Learned estimates of DFT results (not first-principles results):

When BaAc<sub>2</sub>BeS<sub>5</sub> (I4/mcm, No. 140) is calculated with ML-r2SCAN shifted to the HSE06 gap, the n(E ⊥ c) at 589 nm is 2.5.